Provenance: each value below was estimated by a machine-learned model emulating the named method, and none was calculated or measured. Some random noise has been added.

The binding energy of the complex (> 0 is attractive) for neutral defects for Ta on Ge's site next to interstitial W in diamond-cubic Ge (Fd-3m), according to surrogate hybrid DFT (HSE06), is 1.65 eV.
We consider the La$_{Zn}$–v$_{Se}$ complex in cubic zinc selenide, for which the surrogate hybrid DFT (HSE06) binding energy (positive if they attract) (between neutral defects) is 1.49 eV.
Using surrogate r2SCAN+rVV10, we find that the relaxed film-substrate work of separation for the interface between cobalt(0001) and lanthanum scandate (100) containing 1/2 ML of S (remark: this method failed a lab check: a work of adhesion's change between two substrates) is 0.7 J/m².
Here the relaxed adhesion energy (work per area to split the interface, minimized over which surface keeps the impurity) for zirconium nitride (001) coated with tungsten(110), with H at an areal density of 2.4 nm^-2 at the boundary (remark: this method has passed no lab check, and failed one on pairs that react) is given by surrogate r2SCAN+rVV10 as 3.0 J/m².
If surrogate hybrid DFT (HSE06) is used for a substitutional Zr impurity at the B site paired with a Ru interstitial in hexagonal boron nitride, the resulting E$_{bind}$ (neutral pair from neutral constituents, energy released on pairing) is 1.6 eV.
At the surrogate r2SCAN+rVV10 level, the relaxed work of separation (cost per unit area of detaching the film, with the impurity on the more favourable face) for iron(110)/strontium fluoride (111) with O at 0.27 monolayer coverage between film and substrate (remark: this method failed a lab check: a work of adhesion's change between two substrates) is 0.4 J/m².
Surrogate r2SCAN+rVV10 puts the relaxed film-substrate work of separation for chromium(110) deposited over O impurities at 7.2e14 cm⁻² on B-terminated scandium diboride (11-21) (remark: this method has passed no lab check, and failed one on pairs that react) at 2.70 J/m².
[surrogate hybrid DFT (HSE06)] The binding energy (positive if they attract) (between neutral defects) for the (Sr_{Ge}–Moᵢ) defect complex in α-germanium is about 2.1 eV.
For the neutral-interstitial binding energy for interstitial Ta added to a vacant site bordered by three Zn in substitutional positions in diamond cubic Si, the surrogate hybrid DFT (HSE06) value is about 1.9 eV.
Surrogate DFT (r2SCAN) | the gold(001)/rutile-structured silica(110) interface after the addition of H at 0.42 monolayer coverage (remark: not checked against measurements) | interfacial work of separation (both surfaces relaxed, impurity retained by the one that binds it more strongly) | about 0.11 J/m²
Using surrogate DFT (r2SCAN), we find that the film-substrate work of separation (including relaxation, with the impurity remaining on the surface where it is more stable) for the tin(100)/V-terminated vanadium aluminum carbide (0001) stack with 1.2e15 N atoms per square centimetre between the layers (remark: not checked against measurements) is 1.2 J/m².
We report the surrogate hybrid DFT (HSE06) complex binding energy (neutral defects, positive means attraction) for the hydrogen–nitrogen complex (H_Si–N_i) in zinc-blende SiGe (F-43m, ordered alloy) as 2.1 eV.
As for a complex of a sulfur interstitial and a sulfur interstitial (Sᵢ–Sᵢ) in c-BN, the complex binding energy (energy released on pairing) for neutral defects with surrogate hybrid DFT (HSE06) comes out at 3.9 eV.
At the surrogate DFT (r2SCAN) level, the energy of segregation (dopant at the optimal interface site minus dopant in the semiconductor) for the S_Si substitutional defect at the interface that silicon(100) forms with amorphous Al0.6Nd0.4O1.5 (remark: an idealized interface; a learned potential made the glass) is -0.65 eV.
